Calculated results with some random noise added

α-Al2O3, Hf on Al's site next to Mg on Al's site / approximate HSE06 / binding energy of the complex formed via Hf_Al(-1) + Mg_Al(-1) → Hf_Al–Mg_Al(-2): -0.64 eV
rutile SnO2, F on the O site next to an In atom occupying a Sn site / approximate HSE06 / transition level below conduction band (+1/0): 2.78 eV
Y3Al5O12 (Ia-3d), interstitial Mg atom carrying total charge +2, garnet / approximate HSE06 / long-range migration barrier (in all three dimensions): 1.17 eV
monoclinic HfO2, nearest-neighbor pair of a lithium atom at an interstitial site and calcium at a hafnium site / approximate HSE06 (remark: at or just beyond a band edge in HSE06) / -1/-2 level relative to the VBM: 5.64 eV
HfZrO4 (Pc), nearest-neighbor pair of interstitial H and Ti in place of one Hf atom, an ordered alloy / approximate HSE06 / transition level for -2/-3 relative to the VBM: 5.13 eV
bixbyite In2O3, vacancy on the In sublattice adjacent to the Mg-on-In substitution / approximate HSE06 (remark: the host may rearrange around Mg_In–v_In(+1)) / +1/0 level, VBM-referenced: 0.75 eV
tetragonal GeO2, nearest-neighbour pair of a single H interstitial and As occupying one Ge site / approximate HSE06 / binding energy of the complex formed via As_Ge(+1) + H_i(+1) → As_Ge–H_i(+2): -0.43 eV
SrTiO3 (I4/mcm), mobile interstitial Pd [+2], tetragonal / approximate r2SCAN / rate-limiting migration barrier (in all three dimensions): 2.89 eV
diamond, complex of the C vacancy and a missing C atom / approximate HSE06 / binding energy with the Fermi level at the conduction band's bottom: 1.76 eV
zincite (ZnO), nearest-neighbour pair of a vacant Zn site and substitutional Li on the Zn site / approximate HSE06 (remark: Li_Zn probably holds its hole too weakly here) / binding energy (positive if they attract) (Li_Zn(-1) + v_Zn(-2) → Li_Zn–v_Zn(-3)): -0.61 eV
β-Ga2O3, N on O's site next to a vacancy of O / approximate HSE06 / binding energy of the +1 complex: 0.91 eV
beta-Si3N4 (P63/m), Al-on-Si substitution adjacent to C on the Si sublattice / approximate HSE06 / charge-neutral pair binding energy: 0.73 eV
rhombohedral LaAlO3 (R-3c), hafnium in place of one aluminum atom paired with strontium substituting for lanthanum / approximate HSE06 / +1/0 charge-state transition energy above the VBM: 0.37 eV
alpha-quartz SiO2, complex of a C_O substitution and a F_i interstitial / approximate HSE06 (remark: C_O–F_i can rearrange into a lower defect) / +1/0 level relative to the VBM: 2.6 eV
SiGe, ordered as zinc blende (the real alloy is random), P_Ge substitutional defect and P on the Ge sublattice on neighbouring sites / approximate HSE06 (remark: P_Ge–P_Ge can rearrange into a lower defect) / binding energy (attraction positive) for P_Ge(+1) + P_Ge(+1) + e⁻ → P_Ge–P_Ge(+1): -0.31 eV
zinc-blende InP, Ga on the P site / approximate HSE06 (remark: Ga_P(+1) can rearrange into a lower defect) / location of ε(+1/0) above the valence band edge: 1.08 eV
wurtzite GaN (P63mc), C on N's site next to P on N's site / approximate HSE06 (remark: the host may rearrange around C_N(+3)) / stabilization energy of the pair in C_N(+3) + P_N(0) → C_N–P_N(+3): 1.62 eV
MoS2, interstitial Br atom with charge +1, bulk 2H / approximate r2SCAN (remark: The test that the top is a first-order saddle didn't settle) / activation energy for migration (within the (0 0 1) plane): 0.22 eV
BAs (F-43m), migration of interstitial Pd, zinc-blende, charge 0 / approximate r2SCAN / diffusion barrier (in all three dimensions): 1.09 eV
cubic Y2O3, Ca_Y substitution / approximate HSE06 / energy of the 0/-1 transition below the conduction band bottom: 4.46 eV
ZrSiO4 (I41/amd), complex of F in place of one O atom and a vacant Zr site / approximate HSE06 / fixed-charge binding energy (q = -1): 1.55 eV
wurtzite BeO (P63mc), B_Be-V_Be pair / approximate HSE06 / 0/-1 charge-state transition energy above the VBM: 1.93 eV
zinc-blende ZnS (F-43m), complex of Na at a site normally held by Zn and Ag at a site normally held by Zn at nearest-neighbour separation / approximate HSE06 (remark: the host may rearrange around Ag_Zn–Na_Zn(+1)) / +1/0 transition level relative to the CBM (downward): 3.42 eV
zinc-blende CdTe, Cl in place of one Te atom beside Cl on the Te site / approximate HSE06 / binding energy of the complex formed via Cl_Te(+1) + Cl_Te(+1) → Cl_Te–Cl_Te(+2): -0.66 eV